These calculated values have been blurred a little, so none is exact.

What does approximate r2SCAN meta-GGA give for the migration barrier (within the (0 0 1) plane) of N migration by the interstitial mechanism in WS2 (P63/mmc, bulk 2H, charge 0, unpaired electrons: 1)? 2.20 eV.
In the case of the hafnium–carbon complex (Hf_Al–C_Al) in sapphire (Al2O3) (remark: C_Al–Hf_Al(0) has rearranged away from the named sites), the binding energy (positive if they attract) (between neutral defects) from approximate HSE06 hybrid DFT is about 3.37 eV.
Entry for the magnesium–beryllium complex (Mg_B–Be_B) in cubic BN: approximate HSE06 hybrid DFT transition level below conduction band (0/-1) = about 5.14 eV.
We consider Ga0.9375In0.0625As/AlAs, coherently strained to (001)-oriented AlAs, for which the approximate HSE06 + SOC electron barrier from the first layer into the second is 0.52 eV.
Our approximate r2SCAN+rVV10 estimate of the work of separation for an YPt2(100) [Fd-3m]/Sr2ZnN2(001) [I4/mmm] junction (remark: this method failed a lab check: work of separation) is about 2.2 J/m².
For a system consisting of a Σ11(332) grain boundary in molybdenum with sulfur occupying interstitial position 2, the approximate r2SCAN (Ansatz, on a learned potential's structure, coarse mesh) segregation energy per defect is -2.49 eV.
The approximate HSE06 hybrid DFT value of the metastable transition level below conduction band (+2/+1) for the phosphorus–magnesium complex (P_N–Mg_Ga) in GaN (remark: Mg_Ga–P_N can rearrange into a lower defect) is 2.7 eV.
The approximate r2SCAN+rVV10 with HSE06 band edges value of the electron barrier from the lower sheet into the upper for HfNI on MoSe2 is about 0.52 eV.
Going by approximate r2SCAN+rVV10 with HSE06 band edges, the hole barrier for P63/mmc Ti3SiC2(0001) on P63/mmc InSe(0001) (remark: this method failed a lab check: a barrier's change between two metals on one substrate) should be about 0.45 eV.
If approximate HSE06 hybrid DFT is used for P_As at the AlAs/GaAs(001) interface (1.56·10¹⁴ at./cm²), the resulting segregation energy (from the interior of GaAs) is about -0.11 eV.
The approximate HSE06 hybrid DFT transition level below conduction band (-1/-2) for the carbon–aluminum complex (C_N–Al_Si) in sinoite (Si2N2O) is about 2.80 eV.
In the case of the BaBiO3(111) [C2/m]/B6As(10-11) [R-3m] heterojunction, the valence offset (film less substrate) from approximate r2SCAN+rVV10 with HSE06 band edges is about 0.7 eV.
Next is the antimony dopant replacing silicon at site 1 of atomic plane 3 (coordinated by 4 Si) at the interface between silicon and amorphous Ti0.50Si0.50, sample 3, where approximate r2SCAN (VASP, relaxed) puts the segregation energy from the bulk at about -0.09 eV.
Approximate HSE06 hybrid DFT predicts the binding energy (positive if they attract) (C_O(0) + Hf_Si(0) → C_O–Hf_Si(0)) for C on O's site next to Hf on Si's site in α-quartz SiO2 (P3221) to be about -0.37 eV.
The approximate r2SCAN (VASP, relaxed, k points: 4) data give the shift of the electron barrier for As for Si in plane 4 (site 4, with 4 Si as neighbours) at a contact of amorphous Ti0.50Si0.50 on Si, sample 9 as -0.2 eV.
